Machine-learning estimates for real and hypothetical materials:

According to ML-r2SCAN, cesium thallium silver fluoride (Cs$_4$TlAg$_3$F$_{12}$) (Im$\bar{3}$m) has a predicted E$_g$ of 0.00 eV.

At the ML-r2SCAN with HSE06's shift level, amorphous K$_{0.81}$Ge$_{0.19}$O$_{0.78}$ (remark: a learned potential made the glass; this method failed a lab check) shows a predicted E$_g$ (Tauc) of 3.42 eV.

According to ML-r2SCAN, O-terminated diamond(111) contacted by AuIn$_2$ has an interface energy per unit area of -2.01 J/m2.

At the ML-r2SCAN level, the Cr-Mn-Ru compound CrMnRu (Imma) shows a plasma frequency of 3.63 eV.

At the ML-r2SCAN+rVV10 level, Ga$_4$SbTe$_3$ (P1) shows a shear modulus μ of 20.3 GPa.

At the ML-r2SCAN level, the (100) surface of Nd2ThPt2 (Pnnm) shows a workfunction of 3.00 eV.

At the ML-PBEsol level, Ta$_7$Mn$_7$V$_2$PdC$_{12}$ (P6$_3$mc) shows an electrical resistivity at 300 K of 104 uOhm cm.

At the ML-r2SCAN level, the silver aluminum sulfide(010) surface (Pna2$_1$) (from the bulk band edges) shows an E$_{vac}$ − E$_{VBM}$ of 6.46 eV.

According to ML-r2SCAN+rVV10, lutetium zinc selenide (Lu$_2$ZnSe$_4$) (P6$_3$mc) has a hole effective mass of 0.68 m_0.

According to ML-r2SCAN, a stack with a mixed oxide of gallium (75%) and lutetium (25%) between amorphous SiO$_2$ and amorphous HfO$_2$ (remark: a learned potential made the glass; this method failed a lab check; the HfO2 is largely crystalline) has a V$_t$ shift of 0.026 V.

At the ML-r2SCAN+U level, Ca$_3$YFeSiGe$_2$O$_{12}$ (Ia$\bar{3}$) shows an incompressibility of 161 GPa.

According to ML-r2SCAN+rVV10 with HSE06 band edges, cubic Si(110) on orthorhombic AgCu$_2$PS$_4$(010) has a valence band offset E$_v$(Si) − E$_v$(AgCu$_2$PS$_4$) of 0.59 eV.

According to ML-HSE06 with spin–orbit coupling, InAs0.8125Sb0.1875/InP on In0.75Ga0.25As(001) (remark: this method failed a lab check) has a conduction band offset E$_c$(InP) − E$_c$(InAs$_{0.8125}$Sb$_{0.1875}$) of 0.43 eV.

According to ML-r2SCAN, a dilute Pt impurity in body-centered cubic tungsten has a ΔH$_{sol}$ (elemental solute reference) of 0.93 eV.

At the ML-r2SCAN+rVV10 level, a rhombohedral RbDyO$_2$(0001)/hexagonal AgCoO$_2$(0001) junction (remark: this method failed a lab check) shows an ideal work of separation of 1.29 J/m2.

At the ML-RPBE level, the Ta$_3$Ti$_4$TcMoRu$_2$O$_2$(001) surface (P4/mmm) shows an E$_{ad}$ of H using RPBE of -0.13 eV.

According to ML-PBEsol, Y5Si24 (I-43m) has an incompressibility of 88 GPa.

At the ML-r2SCAN level, Mo$_4$GaC$_2$Ag (P$\bar{6}$m2) shows a plasma frequency of 4.58 eV.

According to ML-r2SCAN0, Ca2Hf3O8 (C2/m) has a high-frequency dielectric constant of 3.26.

According to ML-r2SCAN with hybrid band edges, Ti$_{0.7}$Sn$_{0.3}$O$_{1.71}$N$_{0.19}$ on InGaP$_2$ (remark: a learned potential made the glass; this method failed a lab check) has a conduction band offset E$_c$(Ti$_{0.7}$Sn$_{0.3}$O$_{1.71}$N$_{0.19}$) − E$_c$(InGaP$_2$) of 0.44 eV.

According to ML-r2SCAN+rVV10 with HSE06 band edges, Pnma SrZrO3(101) on C2/m Ga2O3(100) has a valence band offset E$_v$(SrZrO$_3$) − E$_v$(Ga$_2$O$_3$) of 0.20 eV.

At the ML-r2SCAN level, Hf7TeO16 (P21) shows an incompressibility of 176 GPa.

At the ML-r2SCAN+U level, Y$_{11}$W$_{12}$SiO$_{48}$ (P1) shows a hole effective mass of 13.2 m_0.

At the ML model of a dielectric-dependent hybrid with spin–orbit coupling level, a NaTa$_x$Sb$_{1-x}$O$_3$ (x = 0.75)/AgNbO$_3$ heterostructure, coherently strained to (001)-oriented AgTaO$_3$ (remark: this method failed a lab check) shows a valence band offset E$_v$(NaTa$_{0.75}$Sb$_{0.25}$O$_3$) − E$_v$(AgNbO$_3$) of -1.27 eV.